Surrogate-model predictions

ML-HSE06 gives the Se_As–Nᵢ complex in cubic AsGa (remark: shallow levels aren't counted) a donor level (+/0) above Ev of 0.14 eV. surrogate HSE06 gives the O_C–Cuᵢ complex in 4H-CSi (P6₃mc) (remark: shallow levels aren't counted) a donor level (+/0) above Ev of 2.73 eV. ML-estimated HSE06 predicts that Br on O's site next to Hf on Si's site in alpha-quartz SiO2 (P3221) (remark: shallow levels aren't counted) has a double donor level (2+/+) above Ev of 0.4 eV. ML-estimated HSE06 gives the Fe_Al–Nᵢ complex in w-AlN (remark: shallow levels aren't counted) a double acceptor level (-/2-) above Ev of 4.07 eV.